These calculated values have been blurred a little, so none is exact

approximate HSE06 hybrid DFT predicts that Sc on Hf's site in HfO2 [Pca21] (remark: the host may rearrange around Sc_Hf(+1)) has an E(0/+1) - E_VBM of 0.46 eV. approximate HSE06 hybrid DFT gives the complex formed by N-site C and Al-site Ca in wurtzite aluminum nitride an association energy ((C(N)-Ca(Al))⁻² from C(N)⁻¹ + Ca(Al)⁻¹, positive = bound) of -1.01 eV. approximate r2SCAN meta-GGA predicts that vacancy-mediated Cd diffusion on the Zn sublattice in zinc oxide [P6₃mc] (wurtzite, charge state -2) has a migration barrier for 3D diffusion of 1.01 eV. approximate r2SCAN meta-GGA gives vacancy-mediated B diffusion on the Ga sublattice in gallium nitride [P6₃mc] (wurtzite, charge state -3) a migration barrier for 3D diffusion of 2.48 eV.